Q: What does ML-HSE06 + spin-orbit coupling give for AlAs/In0.25Al0.75As0.9375P0.0625 on GaAs(001) (remark: this method failed a lab check)?
A: The VBM of AlAs relative to In0.25Al0.75As0.9375P0.0625 is -0.2 eV.

Q: What does ML-HSE06 + spin-orbit coupling give for In0.375Ga0.625As/Al0.125Ga0.875As on GaAs(001) (remark: this method failed a lab check)?
A: The VBM of In0.375Ga0.625As relative to Al0.125Ga0.875As is 0.2 eV.

Task: estimate the ML-HSE06 + spin-orbit coupling result for ZnSe/Al0.25Ga0.75As on GaAs(001) (remark: this method failed a lab check).
Answer: VBM of ZnSe relative to Al0.25Ga0.75As -0.8 eV

Task: estimate the ML-HSE06 + spin-orbit coupling result for the junction between Mg0.9375Zn0.0625S and Ga0.5625Al0.4375As, (001) orientation, at the in-plane lattice constant of GaAs (remark: this method failed a lab check).
Answer: VBM of Zn0.0625Mg0.9375S relative to Al0.4375Ga0.5625As -2.3 eV

Q: What does ML-HSE06 + spin-orbit coupling give for the junction between In0.5Ga0.5As0.9375Sb0.0625 and Zn0.1875Cd0.3125Mg0.5Se, (001) orientation, at the in-plane lattice constant of InP (remark: this method failed a lab check)?
A: The VBM of In0.5Ga0.5As0.9375Sb0.0625 relative to Zn0.1875Cd0.3125Mg0.5Se is 1.4 eV.

Q: What does ML-HSE06 + spin-orbit coupling give for the junction between AlP and In0.75Al0.25As0.75Sb0.25, (110) orientation, at the in-plane lattice constant of In0.5Al0.5Sb (remark: this method failed a lab check)?
A: The VBM of AlP relative to In0.75Al0.25As0.75Sb0.25 is -0.4 eV.

Task: estimate the ML-HSE06 + spin-orbit coupling result for the junction between Mg0.25Zn0.75Se and In0.1875Al0.625Ga0.1875P, (001) orientation, at the in-plane lattice constant of Al0.3125Ga0.6875P (remark: this method failed a lab check).
Answer: VBM of Zn0.75Mg0.25Se relative to In0.1875Al0.625Ga0.1875P -0.2 eV

Task: estimate the ML-HSE06 + spin-orbit coupling result for In0.8125Ga0.1875As/AlP0.1875Sb0.8125 on GaAs0.125Sb0.875(001) (remark: this method failed a lab check).
Answer: VBM of In0.8125Ga0.1875As relative to AlP0.1875Sb0.8125 -0.1 eV

Task: estimate the ML-HSE06 + spin-orbit coupling result for In0.3125Ga0.6875As/AlAs0.5625P0.4375 on Ge(110) (remark: this method failed a lab check).
Answer: VBM of In0.3125Ga0.6875As relative to AlAs0.5625P0.4375 0.9 eV

Q: What does ML-HSE06 + spin-orbit coupling give for Al0.0625Ga0.9375N/In0.0625Ga0.9375N on Al0.25Ga0.75N(0001) (remark: this method failed a lab check)?
A: The VBM of Al0.0625Ga0.9375N relative to In0.0625Ga0.9375N is -0.1 eV.

Task: estimate the ML-HSE06 + spin-orbit coupling result for the junction between In0.875Al0.125As0.8125Sb0.1875 and Ga0.6875In0.3125As, (001) orientation, at the in-plane lattice constant of InP (remark: this method failed a lab check).
Answer: VBM of In0.875Al0.125As0.8125Sb0.1875 relative to In0.3125Ga0.6875As 0.2 eV

Task: estimate the ML-HSE06 + spin-orbit coupling result for the junction between In0.1875Al0.625Ga0.1875P and Ga0.0625Al0.9375As, (001) orientation, at the in-plane lattice constant of Al0.9375Ga0.0625As (remark: this method failed a lab check).
Answer: VBM of In0.1875Al0.625Ga0.1875P relative to Al0.9375Ga0.0625As -0.2 eV

Q: What does ML-HSE06 + spin-orbit coupling give for the junction between GaP0.875As0.125 and Ga0.75In0.25P, (001) orientation, at the in-plane lattice constant of GaAs (remark: this method failed a lab check)?
A: The VBM of GaAs0.125P0.875 relative to In0.25Ga0.75P is 0.1 eV.

Q: What does ML-HSE06 + spin-orbit coupling give for the junction between InAs and In0.25Al0.75As0.75Sb0.25, (001) orientation, at the in-plane lattice constant of GaAs0.5625Sb0.4375 (remark: this method failed a lab check)?
A: The VBM of InAs relative to In0.25Al0.75As0.75Sb0.25 is 0.2 eV.

Q: What does ML-HSE06 + spin-orbit coupling give for the junction between In0.5Ga0.5As0.875P0.125 and GaSb0.25As0.75, (001) orientation, at the in-plane lattice constant of In0.25Al0.75As (remark: this method failed a lab check)?
A: The VBM of In0.5Ga0.5As0.875P0.125 relative to GaAs0.75Sb0.25 is -0.3 eV.

Task: estimate the ML-HSE06 + spin-orbit coupling result for the junction between In0.0625Ga0.9375As0.8125P0.1875 and Al0.9375Ga0.0625As0.5P0.375Sb0.125, (001) orientation, at the in-plane lattice constant of GaAs (remark: this method failed a lab check).
Answer: VBM of In0.0625Ga0.9375As0.8125P0.1875 relative to Al0.9375Ga0.0625As0.5P0.375Sb0.125 0.4 eV